Predictions of a model fitted to DFT for real and hypothetical materials (not simulated directly)

We ran ML-r2SCAN with HSE06 band edges on Pd2As on Si(001), with segregated Zn (remark: this method failed a lab check) and found that its electron Schottky barrier is 0.61 eV. We ran ML-r2SCAN with HSE06 band edges on PdAs2 on Si(110), with segregated Mo (remark: this method failed a lab check) and found that its electron Schottky barrier is 0.55 eV. We ran ML-r2SCAN with HSE06 band edges on a Pt2Ga3 contact to Si(110) (remark: this method failed a lab check) and found that its electron Schottky barrier is 0.69 eV. When a MoNi4 contact to GaN(000-1) is calculated with ML-r2SCAN with HSE06 band edges (remark: this method failed a lab check), the electron Schottky barrier is 1.24 eV. When an ErAs contact to InAlAs2(110) is calculated with ML-r2SCAN with HSE06 band edges (remark: this method failed a lab check; 4f levels left out), the electron Schottky barrier is 0.71 eV. We ran ML-r2SCAN with HSE06 band edges on a ZrIr2 contact to AlGaAs2(001) (remark: this method failed a lab check) and found that its electron Schottky barrier is 0.72 eV. We ran ML-r2SCAN with HSE06 band edges on a CrB2 contact to Ge(110) (remark: this method failed a lab check) and found that its electron Schottky barrier is 0.50 eV. We ran ML-r2SCAN with HSE06 band edges on a ZrAg contact to AlN(10-10) (remark: this method failed a lab check) and found that its electron Schottky barrier is 2.41 eV.